formula, functional, remark, ΔE_v (first layer relative to the second layer) [eV]
BiAl0.5Lu0.5O3/AgSbO3 on SrSnO3(001), an ML model of a dielectric-dependent hybrid+SOC, this method failed a lab check, -0.07